| Crystal | Space group | System | Method | Remark | Result |
|---|---|---|---|---|---|
| Pb3Ge10Te10Se3 | C2 | temperature: 300 | ML-r2SCAN+rVV10 | - | mean lattice thermal conductivity with one isotope of each element at 300 K by the Boltzmann equation in r2SCAN 0.87 W/(m K) |
| amorphous As37Sb23Ge40 | - | - | ML-r2SCAN+rVV10 | a learned potential made the glass | Young's modulus 44.7 GPa |
| RaSrNb4O12 | P4/mmm | (001) surface, from the bulk band edges | ML-hybrid DFT (HSE06) | - | ionization energy 6.22 eV |
| A15 W | - | dilute Al impurity | ML-DFT (r2SCAN) | - | heat of solution from its element 0.01 eV |
| RuAl(110) on MgWO4(010) (wolframite structure) | - | - | ML-r2SCAN+rVV10 | this method failed a lab check | work of separation 0.85 J/m² |
| HfMnBi2O6 | P21 | - | ML-DFT (r2SCAN) | - | hole mass 8.5 m_e |
| Fm-3m Cu (110)/I4/mmm Gd2BiO2 (001) stack, lattice match 2 | - | - | ML-r2SCAN+rVV10 | this method failed a lab check | work of separation 2.60 J/m² |
| CsLiGe2 | P63 | - | ML-DFT (r2SCAN) | - | hole mass 1.27 m_e |